Surrogate-model predictions

| Crystal | Method | Remark | Result |
|---|---|---|---|
| Fm-3m TbAs(100) on F-43m InAs(100) | ML-r²SCAN+rVV10 | this method failed a lab check: work of separation | work of interfacial separation 1.08 J m⁻² |
| B32 LiGa(111)/trigonal NiTe₂(0001) interface | ML-r²SCAN+rVV10 | - | work of interfacial separation 0.89 J m⁻² |
| I41/amd Sn(101) on Cmcm InVO4(010) | ML-r²SCAN+rVV10 | this method failed a lab check: work of separation | work of interfacial separation 1.06 J m⁻² |
| antifluorite Ir₂P(111)/trigonal MgAl₂C₂(0001) interface | ML-r²SCAN+rVV10 | this method failed a lab check: work of separation | work of interfacial separation 2.32 J m⁻² |
| P63/mmc V2AlC(0001) on Cmc21 Si2N2O(110) | ML-r²SCAN+rVV10 | this method failed a lab check: work of separation | work of interfacial separation 2.93 J m⁻² |
| hexagonal Nb₅N₆(0001)/cubic BN(111)B interface | ML-r²SCAN+rVV10 | this method failed a lab check: work of separation | work of interfacial separation 3.81 J m⁻² |
| Fm-3m ScSe(100) on Pnma GdGaO3(001) | ML-r²SCAN+rVV10 | this method failed a lab check: work of separation | work of interfacial separation 1.63 J m⁻² |
| A15 W(100)/hexagonal Tm(0001) interface | ML-r²SCAN+rVV10 | - | work of interfacial separation 3.98 J m⁻² |
| V(110)/Al₂SiO₅(101) (andalusite structure) stack | ML-r²SCAN+rVV10 | this method failed a lab check: a work of adhesion's change between two substrates | work of separation (WoS) 1.83 J m⁻² |